Task: estimate the ML-r2SCAN meta-GGA result for SrIr₃P₇ (R3̄c).
Answer: spectral extent of optical hyperbolicity 0.00 eV

Q: What does ML-r2SCAN meta-GGA give for Sc₂Ir₅SiB₂ (P4/mbm)?
A: The ωp,min is 1.3 eV.

Task: estimate the ML-r2SCAN meta-GGA result for BaPo(BO₃)₂ (R3̄).
Answer: widest phononic band gap 262 cm⁻¹

Task: estimate the ML-r2SCAN meta-GGA result for Zr₂VWC₄ (P2/m).
Answer: real permittivity ε′ at 633 nm 3